Approximate values: calculated results with some random noise added.

Entry for a complex of substitutional Ta on the Mo site and substitutional Cl on the S site in 2H-molybdenum(IV) sulfide (P63/mmc): approximate HSE complex binding energy for EF at the CBM (positive means attraction) = 0.1 eV.
Based on approximate r2SCAN (Ansatz, on VASP's structure), the segregation energy relative to the bulk for Se substituting for Si in atomic plane 3 of the interface between amorphous Ti0.33(Si,Ge)0.67 and Si0.5Ge0.5 (site 2, coordinated by 1 Ge and 3 Si, sample 4) is estimated at -0.8 eV.
For the complex binding energy for neutral pair from neutral constituents (positive means attraction) of a complex of P on a lattice site and Mg on a lattice site in cubic diamond (carbon), approximate HSE yields 3.92 eV.
For a system consisting of migration of the Zn interstitial in boron nitride (F-43m, zinc-blende, 2+ charge state), the approximate HSE 3D migration barrier is about 2.0 eV.
The change in n-type Schottky barrier height that approximate r2SCAN (Ansatz, unrelaxed, k points: 4) assigns to substitutional P on Si site 1 (2 Ti, 1 Ge and 3 Si neighbors) in plane 1 of the amorphous Ti0.50(Si,Ge)0.50/Si0.5Ge0.5 interface (sample 4) is -0.10 eV.
The entry for the 2D heterostructure Bi2Se3/SnS (remark: unreliable, as it has next to no gap; this method failed a lab check: barrier for holes) records the approximate r2SCAN+rVV10 with HSE06 band edges barrier height for holes going from SnS to Bi2Se3 as about 0.83 eV.
For interfacial As-site P in the AlAs/GaAs(001) heterostructure (1.56·10¹⁴ at./cm²), the site-energy difference ΔE (AlAs interior − GaAs interior) at the approximate HSE level of theory is -0.12 eV.
The value we adopt for the approximate r2SCAN+rVV10 with HSE06 band edges barrier height for electrons going from PbSe to Cu2CdGeS4 of Cu2CdGeS4(010) on PbSe(111) is -0.44 eV.
For a complex of substitutional Y on the Hf site and substitutional Y on the Hf site in hafnium dioxide (Pca21), the complex binding energy for neutral pair from neutral constituents (positive means attraction) expected from approximate HSE is 0.30 eV.
For reference, the approximate HSE 3D migration barrier for migration of the Co interstitial in magnesia (Fm-3m, rock-salt, neutral charge state, unpaired electrons: 1) is 0.14 eV.
The short answer is that the approximate HSE06+SOC barrier height for holes going from GaAs0.8125Sb0.1875 to Al0.5625Ga0.4375As0.8125Sb0.1875 for the interface of GaAs1−xSbx (x = 0.1875) with Al0.5625Ga0.4375As0.8125Sb0.1875, coherently strained to (001)-oriented GaAs is about 0.1 eV.
